ML-r2SCAN gives the terbium molybdenum boride TbMoB4 (Pbam) a splitting between the lowest and second-lowest conduction bands of 0.0 eV. ML-r2SCAN predicts that the niobium oxide Nb2O5 (Cm) has a splitting between the lowest and second-lowest conduction bands of 0.3 eV. ML-r²SCAN+rVV10 gives the thallium indium tin bromide TlInSnBr6 (P312) a splitting between the lowest and second-lowest conduction bands of 0.9 eV. ML-r2SCAN predicts that the lithium technetium oxide Li5TcO6 (C2/m) has a splitting between the lowest and second-lowest conduction bands of 0.4 eV. ML-r²SCAN+rVV10 gives CsKRb2HgGeCl8 (I4mm) a splitting between the lowest and second-lowest conduction bands of 1.3 eV. ML-r2SCAN predicts that Y3TaSbRh3O14 (P-1) has a splitting between the lowest and second-lowest conduction bands of 0.1 eV. ML-r²SCAN+rVV10 gives Cl20H14BN (P21) a splitting between the lowest and second-lowest conduction bands of 0.0 eV. ML-r²SCAN+rVV10 predicts that V2Se4BrCl3 (C2) has a splitting between the lowest and second-lowest conduction bands of 0.1 eV. ML-r2SCAN predicts that CsKB4O7 (P-1) has a splitting between the lowest and second-lowest conduction bands of 1.1 eV. ML-r2SCAN gives RbTa(VO4)2 (C2/m) a splitting between the lowest and second-lowest conduction bands of 0.3 eV. ML-r2SCAN gives Na6GaBi4Sb3Te2Se12 (P2_1) a splitting between the lowest and second-lowest conduction bands of 0.2 eV. ML-r2SCAN predicts that the thallium erbium copper sulfide TlEr2Cu3S5 (Cmcm) has a splitting between the lowest and second-lowest conduction bands of 0.0 eV. ML-r²SCAN+rVV10 predicts that La4Ag4Si2Te9 (Pbam) has a splitting between the lowest and second-lowest conduction bands of 0.0 eV. ML-r2SCAN predicts that AgSbMoO2F6 (P2_1/c) has a splitting between the lowest and second-lowest conduction bands of 0.0 eV. ML-r2SCAN predicts that the silver aluminum chloride AgAlCl4 (P-42c) has a splitting between the lowest and second-lowest conduction bands of 1.5 eV. ML-r2SCAN predicts that CsRbLiScF6 (P-1) has a splitting between the lowest and second-lowest conduction bands of 0.0 eV. ML-r²SCAN+rVV10 gives the francium lithium gold chloride Fr2LiAuCl6 (P-1) a splitting between the lowest and second-lowest conduction bands of 3.0 eV. ML-r²SCAN+rVV10 gives the sodium thallium cadmium selenide NaTlCdSe3 (Cm) a splitting between the lowest and second-lowest conduction bands of 2.1 eV. ML-r2SCAN gives K5Y2Si4O13F (P2_1/m) a splitting between the lowest and second-lowest conduction bands of 0.7 eV. ML-r2SCAN predicts that Sr3Al2Tl6H6S6O30 (R-3m) has a splitting between the lowest and second-lowest conduction bands of 0.2 eV. ML-r2SCAN predicts that NaAsOS (P2_1) has a splitting between the lowest and second-lowest conduction bands of 0.2 eV. ML-r²SCAN+rVV10 gives ordered Cs0.5Na0.5Cl3 (P2/m) a splitting between the lowest and second-lowest conduction bands of 0.3 eV. ML-r2SCAN gives K4SrMo3O12 (Im-3m) a splitting between the lowest and second-lowest conduction bands of 0.0 eV. ML-r2SCAN predicts that Sb2O5 (C2/c) has a splitting between the lowest and second-lowest conduction bands of 3.2 eV. ML-r²SCAN+rVV10 gives C8H16BaN4O9Se2 (P-1) a splitting between the lowest and second-lowest conduction bands of 0.1 eV. ML-r2SCAN gives CaGeS2 (Pmc2_1) a splitting between the lowest and second-lowest conduction bands of 0.3 eV. ML-r²SCAN+rVV10 predicts that Cs2LaHfScSe6 (P-1) has a splitting between the lowest and second-lowest conduction bands of 0.1 eV. ML-r²SCAN+rVV10 predicts that the strontium lanthanum sodium sulfide SrLaNaS3 (Pnma) has a splitting between the lowest and second-lowest conduction bands of 0.1 eV. ML-r²SCAN+rVV10 gives C8H16N6O6S2 (P-1) a splitting between the lowest and second-lowest conduction bands of 0.2 eV. ML-r²SCAN+rVV10 gives the strontium bismuth indium oxide Sr2BiInO5 (Cmc2_1) a splitting between the lowest and second-lowest conduction bands of 0.4 eV. ML-r2SCAN predicts that La3Ga5ZrO14 (P321) has a splitting between the lowest and second-lowest conduction bands of 0.7 eV. ML-r²SCAN+rVV10 predicts that Mn12As3NTe6 (Cm) has a splitting between the lowest and second-lowest conduction bands of 0.2 eV.